Rough figures, taken from calculations and perturbed at random.

According to approximate r2SCAN+rVV10 with HSE06 band edges, the hole Schottky barrier for ML WS2 contacted by Mg(0001) (remark: this method failed a lab check: a barrier's change between two contacts, against spectra) equals 1.68 eV.
For the rigid work of separation of monolayer arsenene on HfN(100) (remark: the sheet didn't stay whole), approximate r2SCAN+rVV10 yields about 2.03 J/m^2.
Our approximate r2SCAN+rVV10 with HSE06 band edges estimate of the hole barrier from BiOI into MoS2 for MoS2 on BiOI (remark: this method failed a lab check: barrier for holes) is about -0.59 eV.
The entry for the Ti_Zr-O_i complex in m-zirconia records the approximate DFT-HSE06 pairing energy (positive = bound) for neutral pair from neutral constituents as about 0.12 eV.
Approximate HSE06+SOC predicts the ΔΦ_Bn for Se for Si in plane 4 (site 2, with 3 Ge and 1 Si as neighbours) at a contact of amorphous Ti0.33(Si,Ge)0.67 on Si0.5Ge0.5, sample 4 to be -0.61 eV.
Modelling In0.3125Ga0.6875N/In0.1875Ga0.8125N on In0.3125Ga0.6875N(0001) (remark: this method failed a lab check: barrier for holes) with approximate HSE06+SOC, one finds that the hole barrier from In0.3125Ga0.6875N into In0.1875Ga0.8125N is about 0.0 eV.
In the approximate r2SCAN+rVV10 with HSE06 band edges description of a cubic YN(100)/chalcopyrite AgAlTe2(110) heterostructure, the electron barrier from AgAlTe2 into YN is -1.0 eV.
The pairing energy (positive = bound) for neutral pair from neutral constituents obtained with approximate DFT-HSE06 for the Zn_In-Zn_In complex in cubic indium phosphide (F-43m, #216) (remark: the host may rearrange around Zn_In–Zn_In(0)) is 0.16 eV.
Within approximate DFT-HSE06, the metastable (0/−) level's depth below the conduction band minimum for the N_C-S_C complex in cubic diamond (carbon) (remark: N_C–S_C(-1) has rearranged away from the named sites) comes to 1.1 eV.
Note on In0.0625Ga0.9375As0.875P0.125/GaAs0.8125Sb0.1875 on GaAs(110): hole barrier from In0.0625Ga0.9375As0.875P0.125 into GaAs0.8125Sb0.1875 with approximate HSE06+SOC is about -0.41 eV.
For the Li_Mg-Sc_Mg complex in B1 magnesium oxide, the approximate DFT-HSE06 pairing energy (positive = bound) for Fermi level at the conduction band minimum is 0.23 eV.
When monolayer BiOCl stacked on monolayer ZrNBr is treated with approximate r2SCAN+rVV10 with HSE06 band edges, the electron barrier from ZrNBr into BiOCl is -0.08 eV.
According to approximate DFT-r2SCAN, the metastable (2+/+) level relative to the valence band maximum for the N_O-H_i complex in bixbyite indium oxide equals 0.16 eV.
If you need the (+/−) level relative to the valence band maximum for the Si_Ga-O_i complex in IGZO (P2/m, #10, compositionally ordered alloy), approximate DFT-HSE06 gives about 1.94 eV.
Modelling monolayer LaOCl stacked on monolayer MoSe2 (remark: this method failed a lab check: barrier for holes) with approximate r2SCAN+rVV10 with HSE06 band edges, one finds that the hole barrier from MoSe2 into LaOCl is 2.83 eV.
